Machine-learning estimates, not calculations

## NaCl(100)/Ag2ZnSiO4(010)
ML-estimated r²SCAN+rVV10 results
work of separation W_sep: 0.6 J/m²

## Ti5Si3(0001)/V(110)
ML-estimated r²SCAN+rVV10 results
work of separation W_sep: 4.5 J/m²